Estimated by a model fitted to DFT

compound  symmetry  case  method  result
monoclinic HfO2  P21/c  Si at a site normally held by Hf in the first coordination shell of the Na-on-Hf substitution  ML-predicted HSE06  binding energy evaluated at mid-gap 1.05 eV
beta-Si3N4  -  interstitial H next to interstitial Li  ML-HSE06  complex binding energy, H_i(-1) + Li_i(+1) → H_i–Li_i(0) 1.4 eV
silicon  -  B on Si's site next to Ti on Si's site  ML-predicted HSE06  binding energy (positive if they attract) (between neutral defects) 0.15 eV
2H-WS2  -  Hf on W's site next to N on S's site  ML-estimated HSE06  fixed-charge binding energy (q = -3) -0.91 eV
zinc-blende SiGe  F-43m  complex of interstitial Be and a single Ag atom replacing Ge at nearest-neighbour separation, an ordered alloy  ML-predicted HSE06  binding energy (positive if they attract) (between neutral defects) 1.37 eV
Si2N2O  Cmc21  Li_Si substitutional defect paired with Ge at a site normally held by Si at nearest-neighbour distance  estimated HSE06  association energy for Ge_Si(0) + Li_Si(-3) → Ge_Si–Li_Si(-3) 0.13 eV
Ge-I  -  S-on-Ge substitution directly beside one Au atom in place of a host Ge atom  estimated HSE06  pair binding energy (Au_Ge(-1) + S_Ge(0) → Au_Ge–S_Ge(-1)) 1.5 eV
zinc-blende GaAs  F-43m  Cr interstitial and substitutional F on the As site side by side  surrogate HSE06  binding energy at E_F = the valence band's top -0.24 eV
2H-MoS2  P63/mmc  Re replacing a Mo atom beside La on the Mo site  ML-HSE06  binding energy (positive if they attract) (La_Mo(-1) + Re_Mo(0) → La_Mo–Re_Mo(-1)) 0.11 eV
zinc-blende ZnSe  -  Cl substituting for Se paired with Fe at a Zn site  ML-HSE06  binding energy (positive if they attract) (between neutral defects) 0.24 eV
bixbyite Y2O3  -  Te at a site normally held by O and a single O vacancy on neighbouring sites  surrogate HSE06  defect-pair binding energy for Te_O(0) + v_O(+2) → Te_O–v_O(+2) 1.37 eV
hexagonal La2O3  P-3m1  substitutional C on the La sublattice next to an extra, interstitial F atom  ML-HSE06  complex binding energy with E_F at the conduction band's bottom -0.14 eV
quartz (SiO2)  P3221  P on Si's site next to Sr on Si's site  ML-predicted HSE06  E_B (neutral) 5.93 eV
B4 ZnO  -  nearest-neighbor pair of interstitial sodium and tantalum substituting for zinc  ML-predicted HSE06  association energy for Ta_Zn(+1) + Na_i(+1) + e⁻ → Ta_Zn–Na_i(+1) -0.43 eV
3C-SiC  F-43m  B on C's site next to K on Si's site  ML-predicted HSE06  Fermi-level-dependent binding energy at mid-gap 1.39 eV
α-Al2O3  -  vacant Al site adjacent to the Be_Al substitutional defect  ML-predicted HSE06  binding energy at E_F = mid-gap -1.15 eV
cubic GaSb  -  1NN complex of N occupying one Sb site with N at a site normally held by Sb  ML-predicted HSE06  association energy for N_Sb(0) + N_Sb(0) + 2 e⁻ → N_Sb–N_Sb(-2) -0.16 eV
hafnon, HfSiO4  -  complex of one Be atom in place of a host Si atom and the P_Si substitutional defect at nearest-neighbour separation  surrogate HSE06  complex binding energy for total charge -5 -1.52 eV
InGaZnO4  P2/m  P on O's site next to a vacancy of Zn, an ordered alloy  ML-HSE06  energy lowering upon pairing, P_O(+3) + v_Zn(-2) → P_O–v_Zn(+1) 4.28 eV
ZnTe  F-43m  complex of substitutional F on the Te sublattice and Ta in place of one Zn atom  ML-estimated HSE06  binding energy of the complex formed via F_Te(-1) + Ta_Zn(+1) → F_Te–Ta_Zn(0) 0.99 eV
c-In2O3  -  Mo on In's site next to interstitial H  ML-estimated HSE06  binding energy in the neutral charge state -0.28 eV
Hf0.5Zr0.5O2 in hafnia's polar orthorhombic form, with Hf and Zr in alternate (001) planes  -  substitutional P on the Zr site paired with the O_i defect at nearest-neighbour distance  ML-HSE06  binding energy evaluated at the conduction band's bottom 0.11 eV
quartz-type GeO2  -  C substituting for O directly beside the Cr_i defect  surrogate HSE06  neutral complex dissociation energy 3.14 eV
rock-salt MgO  -  Cl on the O site paired with P replacing an O atom  ML-HSE06  binding energy (positive if they attract) (Cl_O(+1) + P_O(+1) → Cl_O–P_O(+2)) 0.03 eV
zinc-blende GaP  F-43m  W on the Ga sublattice next to the Cr interstitial  ML-estimated HSE06  reaction energy gain for W_Ga(0) + Cr_i(0) → W_Ga–Cr_i(0) 0.93 eV
beta-Ga2O3  C2/m  N_O-Re_Ga pair  ML-predicted HSE06  complex binding energy for total charge 0 0.76 eV
zinc-blende InP  -  substitutional Ge on the In site in the first coordination shell of one Ti atom in place of a host In atom  ML-predicted HSE06  binding energy (positive if they attract) (Ge_In(+1) + Ti_In(0) → Ge_In–Ti_In(+1)) -0.03 eV
cuprite Cu2O  -  single N atom replacing O paired with a vacancy on the Cu sublattice at nearest-neighbour distance  surrogate HSE06  binding energy (positive if they attract) (N_O(0) + v_Cu(0) → N_O–v_Cu(0)) 1 eV
monoclinic ZrO2  -  complex of Cl replacing an O atom and Li in place of one Zr atom  surrogate HSE06  energy lowering upon pairing, Cl_O(+1) + Li_Zr(-1) → Cl_O–Li_Zr(0) 2.04 eV
h-BN  P63/mmc  As on N's site next to C on B's site  ML-estimated HSE06  complex binding energy for total charge 0 1.47 eV
fluorite CaF2  -  As on Ca's site next to Se on F's site  estimated HSE06  binding energy with pair and constituents neutral 3.85 eV
rhombohedral LaAlO3  -  P substituting for O adjacent to Ge substituting for La  ML-estimated HSE06  binding energy for Ge_La(+1) + P_O(+5) → Ge_La–P_O(+6) 1.35 eV